{"formula": "P21/m ZrTe3(10-1) on P63mc BeO(11-20)", "xc": "ML-r2SCAN+rVV10 with HSE06 band edges", "remark": "this method failed a lab check", "electron barrier height [eV]": 5.6}
{"formula": "WSe₂ (0001) with a Ta₃S₂ (010) overlayer", "xc": "ML-r2SCAN+rVV10 with HSE06 band edges", "remark": "this method failed a lab check", "electron barrier height [eV]": 1.0}
{"formula": "CdF₂ (111) with a FeAl₆ (100) overlayer", "xc": "ML-r2SCAN+rVV10 with HSE06 band edges", "remark": "this method failed a lab check", "electron barrier height [eV]": 0.1}
{"formula": "Pm-3m YZn(100) on Pca21 HfO2(100)", "xc": "ML-r2SCAN+rVV10 with HSE06 band edges", "remark": "this method failed a lab check", "electron barrier height [eV]": 1.2}
{"formula": "P63/mmc Ta2GaC(0001) on Pnma LaFeO3(110)", "xc": "ML-r2SCAN+rVV10 with HSE06 band edges", "remark": "this method failed a lab check", "electron barrier height [eV]": 1.4}
{"formula": "LiI (100) with a Ta₂C (011̄1) overlayer", "xc": "ML-r2SCAN+rVV10 with HSE06 band edges", "remark": "this method failed a lab check", "electron barrier height [eV]": 2.3}
{"formula": "CaGa₄O₇ (100) with a VTc (110) overlayer", "xc": "ML-r2SCAN+rVV10 with HSE06 band edges", "remark": "this method failed a lab check", "electron barrier height [eV]": 0.7}
{"formula": "KInTe₂ (211) with a Mo₂N (100) overlayer", "xc": "ML-r2SCAN+rVV10 with HSE06 band edges", "remark": "this method failed a lab check", "electron barrier height [eV]": 0.2}
{"formula": "Ag₂BaSnSe₄ (001) with a LaRh (001) overlayer", "xc": "ML-r2SCAN+rVV10 with HSE06 band edges", "remark": "this method failed a lab check", "electron barrier height [eV]": 0.5}
{"formula": "Rb₂TeCl₆ (111) with a Fe₃Si (111) overlayer", "xc": "ML-r2SCAN+rVV10 with HSE06 band edges", "remark": "this method failed a lab check", "electron barrier height [eV]": 0.7}
{"formula": "Y₂GeO₅ (201̄) with a Nb (110) overlayer", "xc": "ML-r2SCAN+rVV10 with HSE06 band edges", "remark": "this method failed a lab check", "electron barrier height [eV]": 1.3}
{"formula": "YCuO₂ (112̄2) with a Re (0001) overlayer", "xc": "ML-r2SCAN+rVV10 with HSE06 band edges", "remark": "this method failed a lab check", "electron barrier height [eV]": 2.0}